Machine-learning estimates, not calculations

## HfO₂(111) [Fm-3m] on an AlP(110) [F-43m] substrate
surrogate r²SCAN+rVV10 results
work of interfacial separation: 1.33 J/m2

## Fm-3m Pd(110) on R-3 BiI3(01-12)
surrogate r²SCAN+rVV10 results
remark: this method failed a lab check: work of separation
work of interfacial separation: 1.86 J/m2

## HoRh(110) [Pm-3m] on a Cu₂O(110) [Pn-3m] substrate
surrogate r²SCAN+rVV10 results
remark: this method failed a lab check: work of separation
work of interfacial separation: 2.96 J/m2

## Ge₄As₂Te₇(0001) [R-3m] on a Sb₂Te₃(0001) [R-3m] substrate
surrogate r²SCAN+rVV10 results
work of interfacial separation: 0.34 J/m2

## HgIn(10-14) [R-3m] on an Au(111) [Fm-3m] substrate
surrogate r²SCAN+rVV10 results
work of interfacial separation: 1.77 J/m2

## YSi₂(001) [I4₁/amd] on a PtGe₂(110) [Pnnm] substrate
surrogate r²SCAN+rVV10 results
work of interfacial separation: 1.72 J/m2

## I4/mmm NbPd3(001) on P-3m1 CaI2(0001)
surrogate r²SCAN+rVV10 results
remark: this method failed a lab check: work of separation
work of interfacial separation: 0.58 J/m2

## ThN(100) [Fm-3m] on a BN(0001) [P6₃/mmc] substrate
surrogate r²SCAN+rVV10 results
remark: this method failed a lab check: work of separation
work of interfacial separation: 0.7 J/m2

## Al₃Sc(111) on a V-ended SrVO₃(001) substrate
surrogate r²SCAN+rVV10 results
remark: this method has passed no lab check, and failed one on pairs that react
work of separation (WoS): 1.94 J/m2

## AuSn(10-11) [P6₃/mmc] on a ZnTe(100) [F-43m] substrate
surrogate r²SCAN+rVV10 results
remark: this method failed a lab check: work of separation
work of interfacial separation: 0.82 J/m2

## MgMoN₂(10-12) [P6₃/mmc] on a Ba₂BiSbO₆(01-12) [R-3] substrate
surrogate r²SCAN+rVV10 results
work of interfacial separation: 0.98 J/m2

## Ti₅Si₃(10-10) [P6₃/mcm] on an Au(111) [Fm-3m] substrate
surrogate r²SCAN+rVV10 results
work of interfacial separation: 3.69 J/m2

## Ba₃P₂O₈(0001) [R-3m] on a CdAs₂(110) [I4₁22] substrate
surrogate r²SCAN+rVV10 results
work of interfacial separation: 0.71 J/m2

## CoAl(110) [Pm-3m] on a BaGeF₆(11-20) [R-3m] substrate
surrogate r²SCAN+rVV10 results
remark: this method failed a lab check: work of separation
work of interfacial separation: 0.48 J/m2

## SrTiN₂(001) [P4/nmm] on a BaSnO₃(100) [Pm-3m] substrate
surrogate r²SCAN+rVV10 results
work of interfacial separation: 1.47 J/m2

## F-43m GaN(110) on Ia-3 La2O3(110)
surrogate r²SCAN+rVV10 results
work of interfacial separation: 1.39 J/m2

## PdSb₂(111) [Pa-3] on a TaSi₂(0001) [P6₄22] substrate
surrogate r²SCAN+rVV10 results
work of interfacial separation: 3.01 J/m2

## Fdd2 Y3Ge5(001) on Pm-3m ScAl3(100)
surrogate r²SCAN+rVV10 results
work of interfacial separation: 2.59 J/m2

## Ag(100) [Fm-3m] on a BaPdS₂(110) [Cmcm] substrate
surrogate r²SCAN+rVV10 results
remark: this method failed a lab check: work of separation
work of interfacial separation: 0.78 J/m2

## Co₂FeGa(111) [Fm-3m] on a NiGe(101) [Pnma] substrate
surrogate r²SCAN+rVV10 results
work of interfacial separation: 3.94 J/m2

## Zr(10-11) [P6₃/mmc] on a FeCo(110) [Pm-3m] substrate
surrogate r²SCAN+rVV10 results
work of interfacial separation: 4.33 J/m2

## SrPd₂(110) [Fd-3m] on a CuGaSe₂(110) [I-42d] substrate
surrogate r²SCAN+rVV10 results
remark: this method failed a lab check: work of separation
work of interfacial separation: 1.69 J/m2

## LiNbO₂(0001) [P6₃/mmc] on a Ga₂O₃(0001) [R-3c] substrate
surrogate r²SCAN+rVV10 results
work of interfacial separation: 2.03 J/m2

## LiTl(100) [Pm-3m] on a Rb₂Se(111) [Fm-3m] substrate
surrogate r²SCAN+rVV10 results
remark: this method failed a lab check: work of separation
work of interfacial separation: 0.36 J/m2

## MoP(0001) [P-6m2] on a Ta(111) [Im-3m] substrate
surrogate r²SCAN+rVV10 results
work of interfacial separation: 4.75 J/m2

## NdHg(100) [Pm-3m] on a Si₃N₄(10-10) [P31c] substrate
surrogate r²SCAN+rVV10 results
remark: this method failed a lab check: work of separation
work of interfacial separation: 3.21 J/m2

## LaSn₃(100) [Pm-3m] on a NbO(100) [Pm-3m] substrate
surrogate r²SCAN+rVV10 results
work of interfacial separation: 2.58 J/m2

## Pt(110) [Fm-3m] on a CdSnAs₂(110) [I-42d] substrate
surrogate r²SCAN+rVV10 results
remark: this method failed a lab check: work of separation
work of interfacial separation: 2.99 J/m2

## Pm-3m VIr3(111) on C2/m In2Si2O7(110)
surrogate r²SCAN+rVV10 results
remark: this method failed a lab check: work of separation
work of interfacial separation: 1.8 J/m2

## P63/mcm Nb5N6(10-10) on Fm-3m Yb(100)
surrogate r²SCAN+rVV10 results
work of interfacial separation: 3.01 J/m2

## NbN(10-10) [P-6m2] on a RuS₂(100) [Pa-3] substrate
surrogate r²SCAN+rVV10 results
remark: this method failed a lab check: work of separation
work of interfacial separation: 0.64 J/m2

## CoSn(10-10) [P6/mmm] on a KDyS₂(10-14) [R-3m] substrate
surrogate r²SCAN+rVV10 results
remark: this method failed a lab check: work of separation
work of interfacial separation: 1.08 J/m2